# Output of a DFT surrogate for real and hypothetical materials

Fm-3m BiSe(100) on P-3m1 BaMg2Bi2(0001) was studied in ML-r²SCAN+rVV10 (remark: this method failed a lab check), where its separation work equals 0.67 J m⁻².
Within ML-r²SCAN+rVV10, the (2 0 -1) surface of C9H12O8Zn (P-1, triclinic) is found to have an E_vac − E_VBM of 6.05 eV.
Zr3Mn2Fe2Mo3N2 (P4132, cubic) was studied in ML-r²SCAN, where its bulk modulus B0 equals 181 GPa.
Within ML-r²SCAN, HfNi2Ga in contact with InAs(100) is found to have an interfacial energy per unit area (γ_int) of 0.48 J m⁻².
amorphous Sb48Sr32Y20 oxide was studied in ML-r²SCAN (remark: a learned potential made the glass), where its ΔEf equals -2.60 eV atom⁻¹.
C2/m Ni3Sn4(001) on P63/mmc BN(0001) was studied in ML-r²SCAN+rVV10 with HSE06 band edges (remark: this method failed a lab check), where its electron barrier height equals 2.77 eV.
Paired Fe-on-Hf and Hf-on-Fe antisites in Hf5FeSb2 (P63, hexagonal) (charge: 0) was studied in ML-r²SCAN, where its energy required to interchange two atoms on nearby lattice sites equals 2.13 eV.
FeTh2Al3 (Immm, orthorhombic) was studied in ML-r²SCAN, where its formation energy per atom equals -0.31 eV atom⁻¹.
monolayer WSSe (Se side down) on Au(110) was studied in ML-r²SCAN+rVV10, where its work of adhesion W_adh for rigid separation equals 0.73 J m⁻².
a-Ti21.1Al17.3O48.7N12.9 was studied in ML-HSE (remark: a learned potential made the glass), where its estimated electronic band gap taking tail states into account equals 3.19 eV.
Within ML-r²SCAN+rVV10, Ag23Cd15Zn6S9 (P-4m2, tetragonal) is found to have a bare plasma frequency ωpl of 3.76 eV.
Within ML-HSEsol, Ag16B8In8TeSe31 (P1, triclinic) is found to have an estimated energy gap of 1.48 eV.